{"formula": "PtN2Se2", "sg": "C2/m", "xc": "ML-r²SCAN+rVV10", "remark": "without LO-TO splitting", "highest phonon wavenumber at q = 0 (without LO–TO splitting) [cm⁻¹]": 2263}
{"formula": "amorphous Si32Ru27Ta23Al18 oxide", "xc": "an ML model of a learned potential", "mass density [g/cm^3]": 4.01}